Machine-learning estimates, not calculations

surrogate r²SCAN+rVV10 predicts that P3̄m1 Sc₂C(0001)/Pm3̄m ErMg(111) has a W_sep of 2.2 J/m².